Estimated by a model fitted to DFT

{"compound": "film of α-Li3N (11-20) on lorándite TlAsS2 (001)", "method": "ML-r²SCAN+rVV10", "work of separation [J/m²]": 1.3}
{"compound": "film of rhombohedral Ni3Se2 (10-11) on hexagonal CaIn2P2 (10-10)", "method": "ML-r²SCAN+rVV10", "remark": "this method failed a lab check: work of separation", "work of separation [J/m²]": 0.6}